Values estimated by a neural network for materials that may not exist

With ML-r2SCAN+U shifted to the HSE06 gap, we obtain for Cs2Co2O3 (Pnma) a direct-transition absorption onset at α = 1 × 10⁴ cm⁻¹ of 3.5 eV.